Neural-network predictions for real and hypothetical materials.

Hf(0001) on BaO-ended BaSnO3(001) (cubic perovskite structure) by ML-r²SCAN+rVV10 with HSE06 band edges → ΦBn -0.73 eV
Sc5Pb3 contact to AlAs(110) by ML-r²SCAN with HSE06 band edges (remark: this method failed a lab check) → ΦBn 0.54 eV
amorphous Sn29In14Te57 by ML-r²SCAN+rVV10 (remark: a learned potential made the glass) → formation energy per atom -0.16 eV atom⁻¹
Au5BaC4Ga4La5 (space group P-3m1, no. 164) by ML-r2SCAN → bare plasma frequency ωpl 2.82 eV
Ba3Ca on top of SiO2 by ML-r2SCAN (remark: a learned potential made the glass; this method failed a lab check) → Φm,eff 2.84 eV
P63/mmc Ti(10-11) on P21/c Pb2O3(10-2) by ML-r²SCAN+rVV10 (remark: this method failed a lab check) → work of separation (WoS) 5.98 J m-2
gadolinium lutetium oxide Gd12Lu12O35 (space group P1, no. 1) by ML-r2SCAN → bulk modulus B 150 GPa
silver cadmium aluminum sulfide AgCd2AlS4 (space group I-42m, no. 121), zinc on the cadmium site by ML-r²SCAN with HSE06 band edges (remark: further charges may be stable) → (0/-1) level relative to the valence band maximum 2.89 eV
Ca2InGa6Cu3Ir8 (space group P-4m2) by ML-r2SCAN → shear modulus G 56 GPa
crystalline Hf3AlC4 on amorphous SiO2 by ML-r2SCAN (remark: a learned potential made the glass) → unrelaxed W_sep 2.26 J m-2
Y0.7La0.3O0.91N0.39 on GaN by ML-r²SCAN with hybrid band edges (remark: a learned potential made the glass; this method failed a lab check) → ΔEc (barrier for electrons) 0.73 eV
copper nickel selenide CuNiSe2 (space group R-3m, no. 166) by ML-r2SCAN → E_f -0.22 eV atom⁻¹
Ga0.5In0.5P/AlAs, coherently strained to (001)-oriented InP by ML-HSE06+SOC (remark: this method failed a lab check) → barrier height for holes going from In0.5Ga0.5P to AlAs 0.12 eV
beryllium oxide BeO (space group P6_3mc, no. 186), iron on the oxygen site by ML-HSE06 (remark: further charges may be stable) → (+1/0) level relative to the valence band maximum 3.84 eV
CoSi contact to 6H-SiC(0001) by ML-r²SCAN with HSE06 band edges (remark: this method failed a lab check) → ΦBn 1.09 eV
Al0.75In0.25P/MgTe, coherently strained to (001)-oriented GaAs by ML-HSE06+SOC (remark: this method failed a lab check) → barrier height for electrons going from In0.25Al0.75P to MgTe 0.38 eV